About these data: all values are estimated by a machine-learned model of the named method and are neither calculated nor measured. Some random noise has been added.

In the ML-predicted HSE06 description of one Ti atom in an interstitial position in the first coordination shell of interstitial Cr in SnO2 (P42/mnm) (remark: all defects neutral), the binding energy is 1.02 eV.
Property: association energy (energy released on pairing, with all species neutral); system: a single S atom replacing O immediately neighbouring the Ca_Hf substitutional defect in monoclinic HfO2; ML-predicted HSE06 value: 0.9 eV.
In the case of anatase TiO2 with Be at a site normally held by Ti sitting right next to one Zr atom in an interstitial position (remark: all defects neutral), the pairwise binding energy from ML-predicted HSE06 is 5.8 eV.
With ML-predicted HSE06, the defect binding energy (pair and separate parts all uncharged, positive means bound) for the nearest-neighbour pair of the Br-on-S substitution and an extra Co atom on the monolayer in monolayer MoS2 is about 1.6 eV.
The ML-predicted HSE06 number for the pair binding energy of the nearest-neighbour configuration of Co at a site normally held by Ge and O at an interstitial site in GeO2 (P42/mnm) (remark: all defects neutral) is 0.7 eV.
Property: pair stabilization energy (energy saved by combining two neutral defects into a neutral complex); system: a defect pair in InP (F-43m) with Li occupying one In site next to Zr at an interstitial site; ML-predicted HSE06 value: about 2.92 eV.
The pair binding strength (energy by which the neutral pair lies below its separate neutral constituents) obtained with ML-predicted HSE06 for the 1NN complex of a single Ta interstitial with one In atom in place of a host Si atom in SiC (P63mc) is about 3.0 eV.
For a single Bi atom replacing P and N substituting for P in adjacent positions in the zinc-blende InP lattice, the defect-pair binding energy (all species neutral, positive for attraction) at the ML-predicted HSE06 level of theory is 0.8 eV.
